Machine-learning estimates, not calculations

Mg migration by the interstitial mechanism in HfO2 (P21/c) (monoclinic, charge 0) was studied in surrogate hybrid DFT (HSE06), where its migration barrier equals 2.31 eV.

V_{Ge}-mediated Ba_{Ge} diffusion in Ge (germanium) (q=-2) was studied in ML-predicted DFT (r2SCAN), where its migration barrier equals 2.14 eV.

Fluorine diffusing interstitially in C54 titanium disilicide was studied in ML-estimated DFT (r2SCAN), where its migration barrier equals 0.83 eV.

Within ML-estimated DFT (r2SCAN), Lu migration by the vacancy mechanism in ZnS (F-43m) (zinc-blende, on Zn's site, paired with a vacancy of Zn, charge -1) is found to have a migration barrier of 1.56 eV.

Germanium diffusing interstitially in monoclinic zirconium(IV) oxide (q=+2) was studied in ML-estimated DFT (r2SCAN), where its migration barrier equals 2.67 eV.

Gold diffusing interstitially in wurtzite beryllium monoxide (q=-1) was studied in surrogate DFT (r2SCAN), where its migration barrier equals 0.9 eV.

Within ML-predicted DFT (r2SCAN), gold diffusing interstitially in rhombohedral lanthanum aluminium oxide (q=+3) is found to have a migration barrier of 2.26 eV.

Bromine diffusing interstitially in θ-aluminum(III) oxide (q=+3) was studied in ML-estimated hybrid DFT (HSE06), where its migration barrier equals 0.98 eV.

Within ML-predicted DFT (r2SCAN), V_{C}-mediated Co_{C} diffusion in 4H-carborundum (q=+1) is found to have a migration barrier of 4.78 eV.

Within estimated DFT (r2SCAN), lanthanum diffusing interstitially in hexagonal boron nitride (q=+3) is found to have a migration barrier of 1.07 eV.

Within ML-predicted DFT (r2SCAN), Sb migration by the interstitial mechanism in Si3N4 (P63/m) (β-phase, charge -1) is found to have a migration barrier of 0.32 eV.

Within ML-estimated DFT (r2SCAN), Si migration by the interstitial mechanism in ZnSe (F-43m) (zinc-blende, charge +4) is found to have a migration barrier of 1.81 eV.

Within surrogate DFT (r2SCAN), hafnium diffusing interstitially in ordered zinc-blende InGaAs2 (q=+2) is found to have a migration barrier of 1.15 eV.

Ruthenium diffusing interstitially in zircon-type hafnium(IV) silicate (q=+4) was studied in ML-estimated DFT (r2SCAN), where its migration barrier equals 1.53 eV.

V_{Ti}-mediated Mn_{Ti} diffusion in anatase titanium(IV) oxide (q=-1) was studied in estimated DFT (r2SCAN), where its migration barrier equals 2.5 eV.

Within surrogate DFT (r2SCAN), V_{N}-mediated Re_{N} diffusion in TiN (titanium(III) nitride) is found to have a migration barrier of 3.91 eV.

Within ML-predicted DFT (r2SCAN), Ni migration by the vacancy mechanism in Si (Fd-3m) (diamond-cubic, on Si's site, paired with a vacancy of Si, charge 0) is found to have a migration barrier of 1.26 eV.

V_{Ga}-mediated Si_{Ga} diffusion in GaP (gallium monophosphide) (q=-2) was studied in ML-estimated hybrid DFT (HSE06), where its migration barrier equals 2.66 eV.

Within estimated DFT (r2SCAN), tin diffusing interstitially in rhombohedral lithium metatantalate (q=0) is found to have a migration barrier of 0.92 eV.

Within surrogate DFT (r2SCAN), tungsten diffusing interstitially in GaN (gallium mononitride) (q=+1) is found to have a migration barrier of 1.07 eV.

P migration by the vacancy mechanism in La2O3 (P-3m1) (hexagonal, on O's site, paired with a vacancy of O, charge -1) was studied in ML-predicted hybrid DFT (HSE06), where its migration barrier equals 2.81 eV.

Carbon diffusing interstitially in α-quartz germanium(IV) oxide (q=+4) was studied in ML-estimated DFT (r2SCAN), where its migration barrier equals 1.38 eV.

Within ML-estimated DFT (r2SCAN), bromine diffusing interstitially in rutile tin(IV) oxide (q=+1) is found to have a migration barrier of 0.49 eV.

Re migration by the vacancy mechanism in AlAs (F-43m) (zinc-blende, on Al's site, paired with a vacancy of Al, charge +1) was studied in ML-estimated DFT (r2SCAN), where its migration barrier equals 2.27 eV.